# Output of a DFT surrogate for possibly hypothetical materials (not simulated directly)

| Formula | Space group | Theory | Remark | Result |
|---|---|---|---|---|
| Se6FeSb2 | P-62m, no. 189 | ML-DFT-r2SCAN | - | volumetric mass density 5.56 g/cm^3 |
| Ba9Ca2In8TeO25 | R-3, no. 148 | ML-DFT-r2SCAN | - | stiffness coefficient c11 180 GPa |
| YPtCuAu2 | P4/nmm | ML-DFT-r2SCAN | - | heat of formation with spin-orbit effects included -0.59 eV/atom |
| K3NaMo2O8 | I-42m, no. 121 | ML-DFT-r2SCAN | - | vibrational contribution to the free energy at 200 K 36.8 meV atom⁻¹ |
| amorphous Si52Al48 oxynitride with 56% N | - | ML-r2SCAN with HSE06's shift | a learned potential made the glass; this method failed a lab check | n(633 nm) 1.865 |
| Y9ThTi14Te42C2 | R-3m, no. 166 | ML-DFT-r2SCAN | - | visible light transmittance of a 10 nm film 40.1 % |
| In2GaTaO6 | R3 | ML-r2SCAN+U | - | stiffness coefficient c33 173 GPa |
| Y2NiGa3 | R-3m, no. 166 | ML-DFT-r2SCAN | - | Poisson's ratio 0.252 |